4H SiC(10-10) covered by ZnO(11-20) by ML-r2SCAN+rVV10 with HSE06 band edges -> hole barrier from the film into the substrate -1.24 eV
Na4La4Te3SeS4 (No. 11) by ML-r2SCAN+rVV10 -> compression modulus 40.6 GPa